Rough figures, taken from calculations and perturbed at random

monoclinic HfO2, W_Hf-V_O pair by approximate HSE06 => E(+2/+1) − E_VBM 3.66 eV